Provenance: each value below was estimated by a machine-learned model emulating the named method, and none was calculated or measured. Some random noise has been added.

For a system consisting of the Li interstitial added to a vacancy decorated with four As on adjacent substitutional sites in diamond-cubic Ge (Fd-3m) (remark: all defects neutral), the ML-HSE06 hybrid DFT binding energy of the added interstitial is about 1.8 eV.
The pair binding energy (neutral pair from neutral constituents, positive = bound) that ML-HSE06 hybrid DFT assigns to Hf in an interstitial position neighboring Ni in an interstitial position in tetragonal GeO2 is about -0.4 eV.
For Ru-terminated RuSi(111) coated with TiN(001), with 10.2 atoms of Cl per square nanometre at the boundary (remark: this method has passed no lab check, and failed one on pairs that react), the interfacial work of separation (both surfaces relaxed, impurity retained by the one that binds it more strongly) at the ML-r2SCAN+rVV10 level of theory is 1.6 J/m².
The short answer is that the ML-r2SCAN+rVV10 impurity-modified work of separation for Ta(110)/AlN(11-20) with O at a dose of 3.1e14 cm^-2 between film and substrate (remark: this method failed its lab check) is about 2.2 J/m².
Applied to the (v_W–Zn_i) defect complex in 2H-tungsten diselenide, ML-HSE06 hybrid DFT gives the E_bind for neutral pair from neutral constituents (energy released on pairing) as 3.04 eV.
ML-r2SCAN meta-GGA puts the segregation energy (dopant energy at the best interface site minus that inside the semiconductor) for the Lu5Si3/Si(001) heterointerface hosting an interstitial O atom (remark: an idealized interface) at -0.9 eV.
Question: For the C-Pd pair ($\mathrm{C_{i}}$–$\mathrm{Pd_{i}}$) in zincblende Si$_{0.5}$Ge$_{0.5}$ (F$\bar{4}$3m, an ordered alloy), what is the E$_{bind}$ (isolated defects minus complex) for neutral pair from neutral constituents in ML-HSE06 hybrid DFT? Answer: 1.1 eV.
With the ML-HSE06 hybrid DFT functional, the binding energy (isolated defects minus complex) for neutral defects for a bismuth–nitrogen defect pair (Bi_As–N_i) in cubic gallium(III) arsenide works out to about 0.32 eV.
The ML-HSE06 hybrid DFT data give the binding energy (energy released when two neutral defects form a neutral pair) for Pd occupying one Mo site immediately neighbouring substitutional Ga on the Mo site in 1L-MoS2 as 1.5 eV.
Next is W(110) on S-terminated Ti2SC(0001) with 4.5 atoms of B per square nanometre where the two meet (remark: this method has passed no lab check, and failed one on pairs that react), where ML-r2SCAN+rVV10 puts the impurity-modified work of separation at about 2.0 J/m².
The ML-HSE06 hybrid DFT prediction for the binding energy (energy released when two neutral defects form a neutral pair) of Bi substituting for S paired with Si on the S sublattice at nearest-neighbour distance in 1L-MoS2 is 1.02 eV.
The ML-r2SCAN+rVV10 number for the film-substrate work of separation (including relaxation, with the impurity remaining on the surface where it is more stable) of a layer of Cu(111) on a substrate of Sr2TiO4(001) with F at a coverage of 1 ML sandwiched between them (remark: this method failed a lab check: a work of adhesion's change between two substrates) is 1.8 J/m².
